Within ML-r2SCAN, Mg2ZrAg5 (space group I4/mmm) is found to have an ω_p of 4.21 eV.

amorphous P8Te59Se33 was studied in ML-r2SCAN with HSE06's shift (remark: a learned potential made the glass; this method failed a lab check), where its predicted E_g (Tauc) equals 0.64 eV.

2L-BiSe2 was studied in ML-r2SCAN+rVV10 (remark: this method failed a lab check), where its separation energy per unit area equals 0.338 J/m2.

Within ML-PBEsol, CeAl2Pt4Au3 (space group I4/mmm) is found to have a bulk modulus K of 167 GPa.